According to ML-DFT-r2SCAN, VPt2 on InAlAs2(110) has an interface energy of 0.67 J/m².
At the ML-r2SCAN+rVV10 level, the orthorhombic RbAg3In2 (0 1 0) surface (space group Cmcm, #63) shows a surface energy of 0.66 J/m².